According to ML-HSE06 with spin–orbit coupling, the interface of Ge with GaAsP (P fraction 0.0625), strained to GaAs (001) (remark: this method failed a lab check) has a hole barrier from the first layer into the second of 0.59 eV.